All results below come from a machine-learned surrogate that estimates what the named method would give; none is a calculation or measurement. Some random noise has been added.

The table lists the ML-predicted HSE06 pair dissociation energy (energy needed to split the neutral pair into isolated neutral defects) for Se occupying one O site and an extra Cu atom between lattice sites side by side in HfO2 (P21/c) as 0.33 eV.
System: the nearest-neighbour configuration of Se occupying one N site and interstitial Ni in wurtzite GaN; functional: ML-predicted HSE06; binding energy (energy released when two neutral defects form a neutral pair): 0.5 eV.
For reference, the ML-predicted HSE06 pair stabilization energy (energy saved by combining two neutral defects into a neutral complex) for the nearest-neighbour pair of interstitial S and one Mg atom in place of a host Ge atom in germanium is 1.8 eV.
Method: ML-predicted HSE06; property: pair binding strength (energy by which the neutral pair lies below its separate neutral constituents); structure: Cr at a site normally held by Si and an extra H atom between lattice sites in adjacent positions in the SiGe, ordered as zinc blende (the real alloy is random) lattice; value: 2.53 eV.
The interface segregation energy (referenced to the dopant inside the semiconductor, negative if the best interface site attracts it) that ML-predicted r2SCAN assigns to interstitial N sitting between the In (body-centred tetragonal) film and the Si(110) surface (remark: an idealized interface) is -1.5 eV.
The pair binding energy obtained with ML-predicted HSE06 for the nearest-neighbour pair of a vacancy left by a missing As atom and a single Sr atom replacing Ga in InGaAs2 (remark: all defects neutral) is 2.0 eV.
With the ML-predicted HSE06 functional, the neutral complex binding energy for a single Ag interstitial and the S_i defect in adjacent positions in the germanium lattice works out to 0.8 eV.
The pairing energy (isolated neutral defects minus neutral pair, positive if bound) for Hf on a host lattice site and a single As atom replacing Ge in adjacent positions in the Ge lattice, according to ML-predicted HSE06, is 1.3 eV.
In the case of the Yb/Ge(110) interface with a substitutional Bi atom (remark: an idealized interface), the dopant segregation energy (positive if the dopant prefers the semiconductor interior to every interface site) from ML-predicted r2SCAN is -2.5 eV.
Within the ML-predicted r2SCAN approximation, the best-site segregation energy for LaH2 on Si(111) with interstitial Ag at the interface (remark: an idealized interface) takes the value about -0.77 eV.
ML-predicted r2SCAN+rVV10 predicts the relaxed film-substrate work of separation for a layer of Cr(110) on a substrate of rock salt-type VC(110) with 11.0 atoms of F per square nanometre sandwiched between them (remark: this method has passed no lab check, and failed one on pairs that react) to be 1.28 J/m².
Result for Al(001) deposited over P at 0.69 monolayer coverage on TiSi2(111) (C54 structure) (remark: not checked against measurements), ML-predicted r2SCAN level, impurity-modified work of separation: about 1.27 J/m2.
In the ML-predicted r2SCAN description of Ag(001) on PtCoO2(01-12) (delafossite structure) with F at an areal density of 4.6 nm^-2 where the two meet (remark: not checked against measurements), the relaxed work of adhesion is 1.3 J/m2.
For reference, the ML-predicted HSE06 neutral-state binding energy for a substitutional S atom and one O atom in an interstitial position side by side in Ge (Fd-3m) is 0.8 eV.
The value we adopt for the ML-predicted r2SCAN+rVV10 relaxed interfacial work of separation of the interface between TiAl(101) and polar orthorhombic hafnia-type ZrO2(210) containing a sheet density of 1.1e15 H atoms per cm² (remark: this method failed a lab check: a work of adhesion's change between two substrates) is 1.17 J/m².
